1. Au$_{4}$Cu$_{2}$Sn (P$\bar{3}$c1): ML-DFT-r2SCAN minimum unscreened plasma energy over polarizations 6.03 eV
2. GeNiSr (Pnma): ML-DFT-r2SCAN minimum unscreened plasma energy over polarizations 1.88 eV